Estimated by a model fitted to DFT

Formula; Theory; Remark; Work of separation W_sep [J m-2]
tetragonal BaNb4O6 (001)/orthorhombic Zr3AlN (001) junction; ML-estimated r2SCAN+rVV10; -; 2.15
Ni(001) on RhSi(001) (FeSi structure); ML-estimated r2SCAN+rVV10; this method has passed no lab check, and failed one on pairs that react; 3.79
cubic LaRu2 (110)/orthorhombic ZrSi (010) junction; ML-estimated r2SCAN+rVV10; -; 3.5
Im-3m Ta(110) on I41/amd ScVO4(110); ML-estimated r2SCAN+rVV10; this method failed a lab check: work of separation; 2.49
Sr(111) on CaWO4(001) (scheelite structure); ML-estimated r2SCAN+rVV10; this method failed a lab check: a work of adhesion's change between two substrates; 1.09
α-Ga (111)/cubic Mo3Ga (110) junction; ML-estimated r2SCAN+rVV10; -; 4.44
orthorhombic PdSi (111)/hexagonal La (0001) junction; ML-estimated r2SCAN+rVV10; -; 2.84
hexagonal Ti (10-10)/orthorhombic Sr2Si (001) junction; ML-estimated r2SCAN+rVV10; this method failed a lab check: work of separation; 1.81
body-centered tetragonal In (110)/L12 ScRh3 (111) junction; ML-estimated r2SCAN+rVV10; -; 2.87
rhombohedral Ni3Se2 (10-11)/rock-salt LiF (100) junction; ML-estimated r2SCAN+rVV10; this method failed a lab check: work of separation; 0.29
Pm-3n Mo3Si(110) on Fm-3m YSe(100); ML-estimated r2SCAN+rVV10; -; 2.64
Fm-3m Co2MnGa(110) on P63/mmc Ru(0001); ML-estimated r2SCAN+rVV10; -; 5.08